Crystal & Space group & Theory & Result \\
\hline
monoclinic Rb$_3$SrCe$_2$S$_6$ & C2/m & ML-r²SCAN+rVV10, quasi-harmonic to first order & mean linear thermal expansion coefficient at 300 K from r2SCAN 16.7 10⁻⁶/K \\
hexagonal WCo$_7$ & P$\bar{6}$m2 & ML-DFT-r2SCAN & mean linear CTE at 300 K 11.7 10⁻⁶/K \\
trigonal SrZn$_2$N$_2$ & P$\bar{3}$m1 & ML-r²SCAN, quasi-harmonic to first order & mean linear thermal expansion coefficient at 300 K from r2SCAN 11.9 10⁻⁶/K \\
orthorhombic Zr$_7$Cu$_{10}$ & Cmce & ML-r²SCAN, quasi-harmonic to first order & mean linear thermal expansion coefficient at 300 K from r2SCAN 10.5 10⁻⁶/K \\
cubic Sb$_2$P$_4$Se$_6$S$_3$ & Fm$\bar{3}$m & ML-r²SCAN+rVV10 & mean linear CTE at 300 K 20.4 10⁻⁶/K \\
monoclinic Y$_6$NbGe$_6$P$_2$C & P2$_1$/c & ML-DFT-r2SCAN & mean linear CTE at 300 K 10.3 10⁻⁶/K \\
Zr4As2O13 & C2 & ML-DFT-r2SCAN & mean linear CTE at 300 K 4.8 10⁻⁶/K \\
rhombohedral Gd$_3$YO$_6$ & R$\bar{3}$ & ML-r²SCAN, quasi-harmonic to first order & mean linear thermal expansion coefficient at 300 K from r2SCAN 6.5 10⁻⁶/K \\
monoclinic strontium aluminate & - & ML-DFT-r2SCAN & mean linear CTE at 300 K 7.5 10⁻⁶/K \\
CuAsTe & P-3m1 & ML-r²SCAN+rVV10, quasi-harmonic to first order & mean linear thermal expansion coefficient at 300 K from r2SCAN 10.8 10⁻⁶/K \\
monoclinic PdGe$_{11}$O$_{24}$ & C2/c & ML-r²SCAN, quasi-harmonic to first order & mean linear thermal expansion coefficient at 300 K from r2SCAN 4.9 10⁻⁶/K \\
orthorhombic MnInCrS$_4$ & Imma & ML-DFT-r2SCAN & mean linear CTE at 300 K 7.3 10⁻⁶/K \\